Q: What does ML-r²SCAN give for Ir2Sb8Si (C2/m, monoclinic)?
A: The v_m is 2.9 km/s.

Task: estimate the ML-r²SCAN result for AgV2F11 (I4/mcm).
Answer: m_h* along c 15 mₑ

Q: What does ML-r²SCAN give for Cd3OBr4 (P213) (at 300 K)?
A: The 100 × κ_C/(κ_P + κ_C) is 31.

Q: What does ML-r²SCAN give for Sr2CoSnAsO3 (P4/nmm, tetragonal)?
A: The bandwidth of spin-wave excitations is 243 meV.